So the ML-estimated formation enthalpy of ErH3 is -0.65 eV/atom.
So the ML-estimated formation enthalpy of Si3Os is -0.22 eV/atom.